# Neural-network predictions for possibly hypothetical materials (not first-principles results)

[ML-HSE06] BaAg2SnTeS3 (P1, #1): estimated band gap = 1.10 eV